The following values are all machine-learning estimates of the named functional's results, rather than calculations or measurements. Some random noise has been added.

Here the binding energy (positive if they attract) (between neutral defects) for a C-on-O substitution paired with Ta at an interstitial site (C_O–Taᵢ) in cubic In₂O₃ is given by ML-hybrid DFT (HSE06) as 3.9 eV.
Estimated binding energy (positive = bound) for neutral defects for interstitial F next to interstitial F in rutile GeO2 (P42/mnm) (ML-hybrid DFT (HSE06)): 1.51 eV.
At the ML-hybrid DFT (HSE06) level, the Eb for neutral defects (positive if bound) for the complex formed by a copper-on-boron substitution and an iron-on-boron substitution in cubic boron arsenide is 0.5 eV.
Estimated pairing energy (positive means attraction) for neutral defects for B on Zn's site next to interstitial Pd in ZnTe (F-43m) (ML-hybrid DFT (HSE06)): about 1.15 eV.
System: palladium replacing tin adjacent to a sulfur interstitial in rutile tin dioxide (No. 136); functional: ML-hybrid DFT (HSE06); E$_{bind}$ (neutral pair from neutral constituents, energy released on pairing): about 1.70 eV.
ML-hybrid DFT (HSE06) predicts the binding energy (neutral pair from neutral constituents, > 0 is attractive) for P on Se's site next to interstitial Fe in zinc-blende ZnSe (F-43m) to be 2.4 eV.
Here the binding energy (positive if they attract) (between neutral defects) for a native zirconium interstitial neighboring interstitial zinc in monoclinic ordered Hf0.5Zr0.5O2 (#7, ordered alloy phase) is given by ML-hybrid DFT (HSE06) as -0.9 eV.
Method: ML-hybrid DFT (HSE06); property: pair binding energy for neutral pair from neutral constituents (positive if bound); structure: F on O's site next to Ni on Al's site in α-Al2O3 (R-3c); value: about 2.16 eV.
The ML-hybrid DFT (HSE06) number for the pairing energy (> 0 is attractive) for neutral pair from neutral constituents of a complex of an interstitial C atom and an interstitial Hf atom (C_i–Hf_i) in θ-aluminium oxide is 5.3 eV.
The binding energy (positive if they attract) (between neutral defects) obtained with ML-hybrid DFT (HSE06) for F<sub>Te</sub>-Pd<sub>i</sub> in cubic CdTe is about 0.6 eV.
The ML-hybrid DFT (HSE06) number for the E_bind (neutral pair from neutral constituents, energy cost of separating the pair) of Se_Te–Zr_Cd in zinc blende CdTe is about 0.27 eV.
